Ba₂MgBi₂ intermetallic (Cmc2₁); ML-HSE06 hybrid DFT; electronic dielectric constant 10
Cs₂GdScTe₂O₃ (Cm); ML-HSE06 hybrid DFT; electronic dielectric constant 5.0
MoO(SO4)2 (P21/c); ML-r²SCAN and r²SCAN+rVV10; electronic dielectric constant 2.9
indium aluminum phosphide In₂AlP₃ (I-4m2); ML-r²SCANh; electronic dielectric constant 8